Estimates, from a fitted model

Each compound, then its ML-estimated elastic constant C11 [gigapascals]
Cu0.44Ni0.56 253
K0.9Rb0.1NiCl3 37.3
Mg0.08Al1.99Zn0.74Fe0.18S0.3O3.7 225
SiS0.4W1.6O8 156
Ca2CoNa2O2S2 104
InNiSm4 (F-43m, cubic) 77
HfMoPd 279
ordered Cs5.5Na1.5DyMo3S14 36.4
Ge2Mn 170
N2SnSr (P63mc, hexagonal) 223
Cu0.98Au0.02 171
Cr5Ga4Ni2Rh2 244
Ti0.5Ni0.5C0.97 372
Fe0.74Ni0.26 159
BrLiO3 67
GeW2O8 140